Learned estimates of DFT results for materials that may not exist (not calculations).

- Ca3As2 (P-3m1, #164): ML-r2SCAN+rVV10 (remark: without LO-TO splitting) ω_max(Γ) 228 cm^-1
- Na2UTeO7 (Imma): ML-r2SCAN meta-GGA (remark: without LO-TO splitting) ω_max(Γ) 855 cm^-1
- CsBi4F13 (P-1, #2): ML-r2SCAN meta-GGA (remark: without LO-TO splitting) ω_max(Γ) 467 cm^-1
- NiAs2O6 (Pmna, #53): ML-r2SCAN meta-GGA (remark: without LO-TO splitting) ω_max(Γ) 909 cm^-1
- Sc5Ga3Al (P63/mcm): ML-r2SCAN meta-GGA (remark: without LO-TO splitting) ω_max(Γ) 311 cm^-1
- Pa3Cr5N10 (P-62c, #190): ML-r2SCAN meta-GGA (remark: without LO-TO splitting) ω_max(Γ) 715 cm^-1
- Li4InBiAu3O9 (Cm): ML-HSE06 hybrid DFT (remark: without LO-TO splitting) ω_max(Γ) 654 cm^-1
- Mg4As2O (I4/mmm, #139): ML-r2SCAN+rVV10 (remark: without LO-TO splitting) ω_max(Γ) 486 cm^-1
- Sr3Ti2O7 (I4/mmm, #139): ML-r2SCAN meta-GGA (remark: without LO-TO splitting) ω_max(Γ) 680 cm^-1
- AlIrSe3 (P213, #198): ML-r2SCAN+rVV10 (remark: without LO-TO splitting) ω_max(Γ) 368 cm^-1
- K3EuGe3O8(OH)2 (Pnma, #62): ML-r2SCAN meta-GGA (remark: without LO-TO splitting) ω_max(Γ) 3431 cm^-1
- Ca2Y2HfSi3O13 (P-1, #2): ML-r2SCAN+rVV10 (remark: without LO-TO splitting) ω_max(Γ) 1018 cm^-1
- Al2PuO4F2 (Pnma): ML-r2SCAN meta-GGA (remark: without LO-TO splitting) ω_max(Γ) 799 cm^-1
- V3O3(PO4) (R3m, #160): ML-r2SCAN+U (remark: without LO-TO splitting) ω_max(Γ) 1067 cm^-1
- MgBi2O4 (Pnma, #62): ML-r2SCAN meta-GGA (remark: without LO-TO splitting) ω_max(Γ) 650 cm^-1
- C6H4MoN6O8Zn2 (I-42m): ML-r2SCAN meta-GGA (remark: without LO-TO splitting) ω_max(Γ) 3342 cm^-1
- Er6HgB12O28 (C2/c): ML-r2SCAN meta-GGA (remark: without LO-TO splitting) ω_max(Γ) 1298 cm^-1
- CaLa2O4 (Pnma, #62): ML-r2SCAN meta-GGA (remark: without LO-TO splitting) ω_max(Γ) 575 cm^-1
- BaZrGeO5 (C2/c): ML-r2SCANh (remark: without LO-TO splitting) ω_max(Γ) 856 cm^-1
- Sb12WO24 (R3, #146): ML-r2SCAN meta-GGA (remark: without LO-TO splitting) ω_max(Γ) 864 cm^-1
- Hg(OH)Cl (P212121, #19): ML-r2SCAN meta-GGA (remark: without LO-TO splitting) ω_max(Γ) 3139 cm^-1
- BeSiS3 (C222, #21): ML-r2SCAN+rVV10 (remark: without LO-TO splitting) ω_max(Γ) 634 cm^-1
- SbNbV2O6 (R3, #146): ML-r2SCAN+U (remark: without LO-TO splitting) ω_max(Γ) 673 cm^-1
- Sc(NH3)Cl3 (P-1, #2): ML-r2SCAN+rVV10 (remark: without LO-TO splitting) ω_max(Γ) 3542 cm^-1